formula & symmetry & case & functional & remark & result \\
\hline
BaRaMg4N4 & P-3m1 & - & ML-DFT (r2SCAN) & - & electronic contribution to the dielectric constant from r2SCAN 6.47 \\
BeMgS$_{2}$ & P-4m2 & (001)-oriented surface & ML-DFT (r2SCAN) & - & ionization potential (IP) 6.18 eV \\
Cu$_{9}$Sn & P2$_{1}$ & - & ML-r2SCAN+rVV10 & - & formation energy from the elements 0.05 eV atom⁻¹ \\
Ta$_{3}$TiAl$_{2}$O$_{8}$ & R-3m & neutral missing oxygen atom, oxygen chemical potential at its upper limit & ML-DFT (r2SCAN) & - & defect formation energy 6.00 eV \\
In$_{x}$Al$_{1-x}$P (x = 0.75)/CdS heterostructure, strained to In$_{0.125}$Ga$_{0.875}$As (110) & - & - & ML-HSE06+SOC & this method failed a lab check & conduction band step from In$_{0.75}$Al$_{0.25}$P to CdS -0.72 eV \\
amorphous (Al$_{2}$O$_{3}$)$_{0.5}$(Ta$_{2}$O$_{5}$)$_{0.167}$(MgO)$_{0.183}$(SiO$_{2}$)$_{0.15}$ & - & - & an ML model of a learned potential & - & mass per unit volume 4.19 g/cc \\
TlU(PO4)2 & P-3m1 & - & ML-r2SCAN+U and HSE06 & - & static ε$_{r}$ 11.9 \\
In0.125Ga0.875As/AlAs0.9375Sb0.0625 on GaAs(001) & - & - & ML-HSE06+SOC & this method failed a lab check & valence band step from AlAs$_{0.9375}$Sb$_{0.0625}$ to In$_{0.125}$Ga$_{0.875}$As 0.47 eV \\
MoTiZr & Imma & - & ML-DFT (r2SCAN) & - & estimated energy band gap 0.00 eV \\
MnNiCa$_{3}$O$_{6}$ & R-3c & temp. 300 K & ML-r2SCAN+U & - & monoisotopic lattice thermal conductivity 5.0 W m-1 K-1 \\
amorphous Cu78Ti18B4 & - & - & ML-DFT (r2SCAN) & a learned potential made the glass; the modulus is about 15% above a fully relaxed glass's & Young's modulus 98 GPa \\
SiP$_{4}$Se$_{8}$ & F-43m & (100)-oriented surface & ML-r2SCAN+rVV10 & - & ionization potential (IP) 5.26 eV \\
In$_{4}$PaCs$_{3}$Br$_{15}$ & P-1 & (010)-oriented surface, from the bulk band edges & ML-r2SCAN+rVV10 & - & ionization potential (IP) 4.75 eV \\
V$_{3}$Bi$_{2}$Cs$_{3}$O$_{12}$ & Cc & - & ML-DFT (r2SCAN) & - & formation energy from the elements -2.24 eV atom⁻¹ \\
tripotassium phosphide & P6$_{3}$/mmc & (10-10)-oriented surface, from the bulk band edges & ML-r2SCAN+rVV10 & - & ionization potential (IP) 2.05 eV \\
sodium hydride & P6$_{3}$mc & (10-10)-oriented surface, from the bulk band edges & ML-hybrid DFT (HSE06) & - & ionization potential (IP) 4.78 eV \\
Ti34N41 & Amm2 & - & ML-DFT (r2SCAN) & - & Drude plasma energy ħΩ_p 1.96 eV \\
NiLuGe & Pnma & neutral missing germanium atom, germanium chemical potential at its upper limit & ML-DFT (r2SCAN) & - & defect formation energy 3.29 eV \\
a-B$_{0.5}$Si$_{0.5}$O$_{1.07}$N$_{0.46}$/GaSb heterojunction & - & - & ML-r2SCAN with hybrid band edges & a learned potential made the glass; this method failed a lab check & conduction band step from GaSb to B$_{0.5}$Si$_{0.5}$O$_{1.07}$N$_{0.46}$ 3.86 eV \\
RhIr$_{6}$Cu$_{2}$Ga$_{3}$Ba$_{32}$ & Amm2 & - & ML-r2SCAN+rVV10 & - & formation energy from the elements -0.14 eV atom⁻¹ \\
VNa$_{3}$Se$_{4}$ & I-43m & (100)-oriented surface, from the bulk band edges & ML-hybrid DFT (HSE06) & - & ionization potential (IP) 6.14 eV \\
Bi$_{6}$TeSe$_{10}$ & R-3m & - & ML-r2SCAN+rVV10 & - & formation energy from the elements -0.36 eV atom⁻¹ \\
ZrS$_{2}$ monolayer/Ir(111) interface & - & - & ML-r2SCAN+rVV10 with HSE06 band edges & this method failed a lab check & electron injection barrier 0.67 eV \\
Cd$_{2}$Ir$_{3}$Sb & P4$_{1}$32 & - & ML-DFT (r2SCAN) & - & formation energy from the elements 0.05 eV atom⁻¹ \\